Ba13Ca2 is known to have a room-temperature ML-estimated Debye temperature of 104 kelvin.
Ca3Fe2SO9 is known to have a room-temperature ML-estimated Debye temperature of 535 kelvin.
the Cr-Rh compound Cr0.65Rh0.35 is known to have a room-temperature ML-estimated Debye temperature of 489 kelvin.
the In-Al-Bi compound InAlBi2 is known to have a room-temperature ML-estimated Debye temperature of 197 kelvin.
MgNi3O (magnesium nickel oxide) is known to have a room-temperature ML-estimated Debye temperature of 615 kelvin.
the Lu-Al-Ni compound LuAl2Ni5 is known to have a room-temperature ML-estimated Debye temperature of 355 kelvin.
the Co-Re compound Co3Re7 is known to have a room-temperature ML-estimated Debye temperature of 449 kelvin.
the Al-Ga-Bi compound Al1.3Ga0.7Bi is known to have a room-temperature ML-estimated Debye temperature of 184 kelvin.
BaRu4Sb10Sn2 (Im-3, no. 204) is known to have a room-temperature ML-estimated Debye temperature of 258 kelvin.
Fd-3m Co6Nb0.08Mo5.92C is known to have a room-temperature ML-estimated Debye temperature of 496 kelvin.